Neither calculated nor measured, every value below is a machine-learned model's estimate of what the named method would find. Some random noise has been added.

Based on ML-r2SCAN+rVV10, the interfacial work of separation (both surfaces relaxed, impurity retained by the one that binds it more strongly) for the Ir(111)-on-rutile-type RuO2(101) interface carrying 1.0e15 Si atoms per square centimetre (remark: this method has passed no lab check, and failed one on pairs that react) is estimated at about 3.55 J/m².
For the Ti(0001)/AlF3(10-10) (rhombohedral trifluoride structure) interface with S at an areal density of 2.5 nm^-2 (remark: this method failed a lab check: a work of adhesion's change between two substrates), the work of separation (relaxed separated slabs minus the joined interface, per unit area, with the impurity on its preferred side) expected from ML-r2SCAN+rVV10 is about 1.2 J/m2.
The predicted relaxed separation work (lower of the values for leaving the impurity on the film or on the substrate) for the CuZn(110)/MoB2(01-12) (rhombohedral MoB2 structure) interface after the addition of C at 0.78 monolayer coverage (remark: this method has passed no lab check, and failed one on pairs that react), using ML-r2SCAN+rVV10, is 2.0 J/m².
System: Au(111) in contact with corundum-type Ga2O3(11-20) across an interface containing N impurities at 3.9e14 cm⁻² (remark: this method failed a lab check: a work of adhesion's change between two substrates); functional: ML-r2SCAN+rVV10; relaxed work of separation: about 0.69 J/m².
Going by ML-r2SCAN+rVV10, the interfacial work of separation (both surfaces relaxed, impurity retained by the one that binds it more strongly) for the Zn(0001)/W-ended tungsten carbide-type WC(0001) junction incorporating an amount of Ti equivalent to 3/4 ML (remark: this method has passed no lab check, and failed one on pairs that react) should be 2.74 J/m².
The ML-r2SCAN prediction for the interfacial work of separation (both surfaces relaxed, impurity retained by the one that binds it more strongly) of W2B(101) (CuAl2 structure) coated with AgMg(110), with a sheet density of 3.3e14 Ti atoms per cm² at the boundary (remark: not checked against measurements) is 2.5 J/m².
For an overlayer of Cr(110) on VSi-ended A15-type V3Si(001) with N at a coverage of 1.17 ML at the buried interface (remark: not checked against measurements), we find the ML-r2SCAN separation energy per unit area (after relaxation, impurity kept on the side that minimizes the energy) to be about 3.3 J/m².
Within the ML-r2SCAN approximation, the relaxed adhesion energy (work per area to split the interface, minimized over which surface keeps the impurity) for the Pb(111)/NaCl(110) (rock salt structure) interface after the addition of S at an areal density of 10.0 nm^-2 (remark: not checked against measurements) takes the value 0.05 J/m2.
